Within ML-DD-RSH-CAM, a gold vacancy defect in Cs$_3$AuSn$_4$ (C2) (remark: further charges may be stable) is found to have a (+1/0) charge transition level above the VBM of 0.45 eV.
Within ML-r²SCAN with HSE06 band edges, interstitial O in CdGeO2 (P-4) (remark: further charges may be stable) is found to have a (+1/0) charge transition level above the VBM of 0.28 eV.
LaRuS3 (C2/m) was studied in ML-DFT-r2SCAN, where its hole mass equals 1.70 m_0.
UPdNb2O10 (Fddd) was studied in ML-DFT-r2SCAN, where its isotopically pure average lattice thermal conductivity at 300 K (r2SCAN, BTE) equals 4.3 W m-1 K-1.
a film of Zr$_3$Cu$_4$Si$_2$ on GaN(000$\bar{1}$) was studied in ML-DFT-r2SCAN, where its specific interfacial energy equals -0.40 J/m².
AgAsO5Sn (C2/c, No. 15) was studied in ML-DFT-r2SCAN, where its hole mass equals 6.2 m_0.
A (001)-oriented surface of CaRuRhC$_2$ (I$\bar{4}$m2) was studied in ML-DFT-r2SCAN, where its E$_{vac}$ − E$_F$ equals 1.93 eV.
Within ML-HSE06 + spin-orbit coupling, Hg$_{0.3125}$Cd$_{0.125}$Mg$_{0.5625}$S$_{0.4375}$Se$_{0.5625}$/InAlP (81.25% In) grown on In$_{0.375}$Al$_{0.625}$As(001) (remark: this method failed a lab check) is found to have a hole barrier from Hg$_{0.3125}$Cd$_{0.125}$Mg$_{0.5625}$S$_{0.4375}$Se$_{0.5625}$ into In$_{0.8125}$Al$_{0.1875}$P of -0.62 eV.
The (201) surface of MgCr2Pd8 (C2/m) was studied in ML-DFT-r2SCAN, where its surface energy equals 1.69 J/m².
B$_{0.6}$Sr$_{0.4}$O$_{0.79}$N$_{0.34}$ on top of GaN was studied in ML-r²SCAN with hybrid band edges (remark: a learned potential made the glass; this method failed a lab check), where its ΔE$_c$ (B$_{0.6}$Sr$_{0.4}$O$_{0.79}$N$_{0.34}$ minus GaN) equals 2.34 eV.
Within ML-DFT-r2SCAN, crystalline PtTi on Al$_2$O$_3$, with 2 interfacial O atoms per nm² (remark: a learned potential made the glass) is found to have a rigid work of separation of 3.17 J/m².
A (010)-oriented surface of K$_2$CuVSe$_2$S$_2$ (Fdd2) was studied in ML-r²SCAN+rVV10, where its ionization energy equals 4.43 eV.
Antimony on the gallium site in Ga$_7$AlSb$_8$ (F$\bar{4}$3m) was studied in ML-DFT-HSE06 (remark: further charges may be stable), where its (+1/0) charge transition level above the VBM equals 0.78 eV.
Within ML-r²SCAN+rVV10 with HSE06 band edges, Im-3m Cr(111) on R-3m Bi2Te2S(0001) (remark: this method failed a lab check) is found to have an n-type SBH of -0.67 eV.
crystalline MoVN$_2$ on Al$_2$O$_3$ was studied in ML-DFT-r2SCAN (remark: a learned potential made the glass; this method failed a lab check), where its eWF equals 3.79 eV.
A (211)-oriented surface of BaNa$_5$Se (P4/mmm) was studied in an ML model of the study of adsorption in HSE06 (starting from r²SCAN's structures), where its adsorption energy E$_{ads}$ of O at the HSE06 level equals -1.41 eV.